# ML estimates for real and hypothetical materials

Sr3Pd3In [Cmcm] | ML-r2SCAN meta-GGA | cohesive energy per atom: 3.50 eV per atom
BrTeNi6 [P4/mmm] | ML-r2SCAN meta-GGA | cohesive energy per atom: 3.88 eV per atom
Fe2Ni5Ag [Immm] | ML-r2SCAN meta-GGA | cohesive energy per atom: 4.38 eV per atom
Rb2AgInCl6 [Fm-3m] | ML-r²SCAN+rVV10 | cohesive energy per atom: 3.20 eV per atom
Y3Hf8Pt3 [C2/m] | ML-r2SCAN meta-GGA | cohesive energy per atom: 6.30 eV per atom
La3Cu4Sb30Rh2 [Fmmm] | ML-r2SCAN meta-GGA | cohesive energy per atom: 3.26 eV per atom
SrGa2GeTe5 [C2] | ML-r2SCAN meta-GGA | cohesive energy per atom: 3.15 eV per atom
La5Sn3Te [P63/mcm] | ML-r2SCAN meta-GGA | cohesive energy per atom: 4.66 eV per atom
Bi13Sb2 [C2/m] | ML-r²SCAN+rVV10 | cohesive energy per atom: 2.49 eV per atom
Cu3Au7Al2 [P-1] | ML-r2SCAN meta-GGA | cohesive energy per atom: 3.74 eV per atom
Ba3Mn2Zn30Cu4 [I4/mcm] | ML-r2SCAN meta-GGA | cohesive energy per atom: 2.00 eV per atom
CoAlGa [Pnma] | ML-r2SCAN meta-GGA | cohesive energy per atom: 3.96 eV per atom
Sc2GeTe4 [P-4m2] | ML-r2SCAN meta-GGA | cohesive energy per atom: 3.96 eV per atom
Ba3Tl [Fm-3m] | ML-r2SCAN meta-GGA | cohesive energy per atom: 2.26 eV per atom
Ti2Pd9Cu [P4/mmm] | ML-r2SCAN meta-GGA | cohesive energy per atom: 4.65 eV per atom
SnTi4O8 [F-43m] | ML-r2SCAN meta-GGA | cohesive energy per atom: 6.31 eV per atom
Mg2CuSn2Ge6 [F-43m] | ML-r2SCAN meta-GGA | cohesive energy per atom: 3.32 eV per atom
CsLiTe10Pd3 [P4/m] | ML-r2SCAN meta-GGA | cohesive energy per atom: 2.90 eV per atom
GaI [Cmcm] | ML-r²SCAN+rVV10 | cohesive energy per atom: 2.59 eV per atom
Fe5Cu5Si2Sn2 [P422] | ML-r2SCAN meta-GGA | cohesive energy per atom: 4.19 eV per atom
Ta3Ti4VO17 [P-1] | ML-r2SCAN meta-GGA | cohesive energy per atom: 7.02 eV per atom
Sc7Ga4Cu18RhAu4 [Cm] | ML-r2SCAN meta-GGA | cohesive energy per atom: 4.18 eV per atom
La2Rh2Al [Cmce] | ML-r²SCAN+rVV10 | cohesive energy per atom: 5.53 eV per atom
BaLiTaO4 [P-3m1] | ML-r2SCAN meta-GGA | cohesive energy per atom: 6.25 eV per atom